Predictions of a model fitted to DFT for possibly hypothetical materials (not calculations).

Sc8P3NS3 (space group R-3m) / ML-DFT-r2SCAN / rms band velocity at the Fermi level: 3.53 ×10⁵ m/s